Output of a DFT surrogate for real and hypothetical materials (not first-principles results):

Calculations on a H interstitial (H_i) in monoclinic strontium pyrovanadate (Sr2V2O7) [C2/m, monoclinic] with ML-DD-RSH-CAM (remark: further charges may be stable) yield an E(+1/0) - E_VBM of 3.66 eV.